A fitted model's guesses for known or invented materials (not first-principles results)

When Ba6Hf2Ni3Pt2 (Amm2) is calculated with ML-r2SCAN, the Debye temperature is 133 K. When ScNiBi (F-43m, No. 216) is calculated with ML-r2SCAN, the distance to the next conduction band is 1.5 eV. We ran ML-HSE06 + spin-orbit coupling on ZnSeTe (Te content 18.75%)/SiGe (Ge content 31.25%) on Si0.375Ge0.625(001) and found that its estimated first layer's gap is 1.9 eV. We ran ML-r²SCAN+rVV10 on Sr5Se4S (Immm, No. 71) and found that its gap slope with pressure is -45 meV/GPa.